Surrogate-model predictions

formula, symmetry, system, theory, remark, result
rhombohedral AlLaO3, -, Se_O-P_La complex, ML-estimated hybrid DFT (HSE06), shallow levels aren't counted, transition level ε(2+/0) measured from the VBM 3.18 eV
sinoite (N2OSi2), -, Na_Si-Ga_Si complex, ML-predicted hybrid DFT (HSE06), shallow levels aren't counted, transition level ε(2-/3-) measured from the VBM 3.26 eV
CaF2, Fm-3m, B on Ca's site next to Si on Ca's site, estimated hybrid DFT (HSE06), shallow levels aren't counted, transition level ε(-/2-) measured from the VBM 8.74 eV
hafnon (HfO4Si), -, Ti_Hf-In_Hf complex, surrogate hybrid DFT (HSE06), shallow levels aren't counted, transition level ε(0/-) measured from the VBM 0.51 eV
zinc-blende Si0.5Ge0.5, -, "V_Si-Sn_Ge complex, ordered alloy structure", ML-estimated hybrid DFT (HSE06), shallow levels aren't counted, transition level ε(-/2-) measured from the VBM 0.81 eV
rutile GeO2, "P4_2/mnm, tetragonal", Sc_Ge-C_O complex, surrogate hybrid DFT (HSE06), shallow levels aren't counted, transition level ε(2-/3-) measured from the VBM 3.59 eV
cubic O3Sc2, "Ia-3, cubic", Cr_i-Mn_Sc complex, ML-predicted hybrid DFT (HSE06), shallow levels aren't counted, transition level ε(4+/3+) measured from the VBM 0.76 eV
diamond-cubic Ge, -, Te_Ge-Au_Ge complex, ML-predicted hybrid DFT (HSE06), shallow levels aren't counted, transition level ε(0/-) measured from the VBM 0.64 eV
zinc-blende AsGa, "F-43m, cubic", Cr_i-Li_Ga complex, estimated hybrid DFT (HSE06), shallow levels aren't counted, transition level ε(0/-) measured from the VBM 0.76 eV
monoclinic O2Zr, "P2_1/c, monoclinic", Na_Zr-B_Zr complex, ML-hybrid DFT (HSE06), shallow levels aren't counted, transition level ε(2-/4-) measured from the VBM 2.15 eV
anatase (O2Ti), -, Mg_Ti-Ag_Ti complex, ML-predicted hybrid DFT (HSE06), shallow levels aren't counted, transition level ε(-/2-) measured from the VBM 1.42 eV
cubic O3Y2, "Ia-3, cubic", Co_i-Cl_i complex, surrogate hybrid DFT (HSE06), shallow levels aren't counted, transition level ε(+/0) measured from the VBM 2.67 eV
monoclinic HfO2, P21/c, F on O's site next to Se on O's site, surrogate hybrid DFT (HSE06), shallow levels aren't counted, transition level ε(+/-) measured from the VBM 5.29 eV
beta-Ga2O3, "C2/m, monoclinic", Nb_Ga-La_Ga complex, surrogate hybrid DFT (HSE06), shallow levels aren't counted, transition level ε(2+/+) measured from the VBM 2.87 eV
α-SnO, P4/nmm, Ga on Sn's site next to Sc on Sn's site, estimated hybrid DFT (HSE06), shallow levels aren't counted, transition level ε(0/2-) measured from the VBM 0.52 eV
wurtzite GaN, P63mc, Si on Ga's site next to a vacancy of Ga, ML-hybrid DFT (HSE06), shallow levels aren't counted, transition level ε(-/2-) measured from the VBM 1.88 eV
molybdenite (MoS2), "P6_3/mmc, hexagonal", Ti_Mo-Ca_Mo complex, estimated hybrid DFT (HSE06), shallow levels aren't counted, transition level ε(2-/3-) measured from the VBM 1.38 eV
zinc-blende AlAs, -, Ni_i-Te_As complex, ML-predicted hybrid DFT (HSE06), shallow levels aren't counted, transition level ε(2+/+) measured from the VBM 0.07 eV
GaInO4Zn, "P2/m, monoclinic", "V_Ga-Mn_Ga complex, ordered alloy structure", surrogate hybrid DFT (HSE06), shallow levels aren't counted, transition level ε(+/0) measured from the VBM 1.2 eV
BN, "F-43m, cubic", F_i-Be_i complex, ML-estimated hybrid DFT (HSE06), shallow levels aren't counted, transition level ε(+/0) measured from the VBM 4.88 eV
wurtzite AlN, -, K_i-Zn_Al complex, ML-estimated hybrid DFT (HSE06), shallow levels aren't counted, transition level ε(+/0) measured from the VBM 0.39 eV
ZB InP, -, Sc_In-As_In complex, ML-predicted hybrid DFT (HSE06), shallow levels aren't counted, transition level ε(+/0) measured from the VBM 0.86 eV
alpha-quartz O2Si, "P3_221, trigonal", K_i-As_O complex, ML-predicted hybrid DFT (HSE06), shallow levels aren't counted, transition level ε(2+/+) measured from the VBM 1.61 eV
tungstenite (S2W), "P6_3/mmc, hexagonal", Co_i-Cl_S complex, ML-predicted hybrid DFT (HSE06), shallow levels aren't counted, transition level ε(2+/+) measured from the VBM 0.6 eV
ordered Hf0.5Zr0.5O2, "Pc, monoclinic", "Ti_Hf-C_Zr complex, ordered alloy structure", estimated hybrid DFT (HSE06), shallow levels aren't counted, transition level ε(5-/6-) measured from the VBM 5.56 eV
alpha-Al2O3, "R-3c, rhombohedral", Te_O-Fe_Al complex, surrogate hybrid DFT (HSE06), shallow levels aren't counted, transition level ε(3+/2+) measured from the VBM 0.95 eV
cubic In2O3, -, Ga_In-Be_In complex, estimated hybrid DFT (HSE06), shallow levels aren't counted, transition level ε(0/-) measured from the VBM 1.27 eV
4H-CSi, -, Ni_i-Mg_Si complex, ML-estimated hybrid DFT (HSE06), shallow levels aren't counted, transition level ε(0/-) measured from the VBM 1.44 eV
diamond cubic Si, Fd-3m, S on Si's site next to interstitial K, ML-predicted hybrid DFT (HSE06), shallow levels aren't counted, transition level ε(2+/+) measured from the VBM 0.13 eV
wurtzite BeO, P63mc, La on Be's site next to Nb on Be's site, ML-estimated hybrid DFT (HSE06), shallow levels aren't counted, transition level ε(2+/+) measured from the VBM 5.87 eV
C, "Fd-3m, cubic", N_i-B_C complex, ML-estimated hybrid DFT (HSE06), shallow levels aren't counted, transition level ε(-/2-) measured from the VBM 4.53 eV
cassiterite (O2Sn), -, Sn_O-Sb_Sn complex, ML-predicted hybrid DFT (HSE06), shallow levels aren't counted, transition level ε(3+/2+) measured from the VBM 1.59 eV